# Estimates from a network trained on simulations for possibly hypothetical materials (not simulated directly)

With ML-r2SCAN+rVV10, we obtain for the (001) Sc1 Se4 Sn1 Y1 surface (space group Pnma) an ionisation energy of 5.43 eV. With ML-r2SCAN+rVV10, we obtain for the (110) Li1 N2 Nb1 surface (space group I-42d) an ionisation energy of 4.59 eV. Calculations on the (2-1-13) surface of Al2In7Sb7Se10 (space group R3) with ML-r2SCAN+rVV10 yield an ionisation energy of 5.22 eV. Calculations on the (101) surface of Ca3TiO5 (space group P4/ncc) with ML-r2SCAN+U yield an ionisation energy of 5.21 eV. With ML-r2SCAN+rVV10, we obtain for the (001) dibarium silicate surface (space group P21/c) an ionisation energy of 4.01 eV. With ML-r2SCAN+rVV10, we obtain for the (20-1) Cu6 Rb2 Sn1 Sr2 Te7 surface (space group C2/m) an ionisation energy of 3.62 eV. Calculations on the (012) Al1 Ga1 Ni2 S5 surface (space group Pmma) with ML-r2SCAN+rVV10 yield an ionisation energy of 5.77 eV. With ML-r²SCAN, we obtain for the (1-10) C9H9NO3 surface (space group P-1) an ionisation energy of 5.46 eV.